1. glassy germanium-arsenic-selenium-sulfur (20 at.% Ge, 26 at.% As, 16 at.% Se and 38 at.% S): ML-r²SCAN+D3 (remark: a learned potential made the glass) estimated E_g excluding tail states 1.88 eV
2. CaAlP (P-6m2), Al_P–P_Al double antisite, charge: 0: ML-r²SCAN antisite pair formation energy (nearby sites) 2.11 eV
3. KRb2PuF6 (C2/m): ML-HSE estimated energy band gap 3.06 eV
4. NiSi2(111)/ML PtSe2 contact: ML-r²SCAN+rVV10 with HSE06 band edges (remark: this method failed a lab check) n-type barrier height 0.81 eV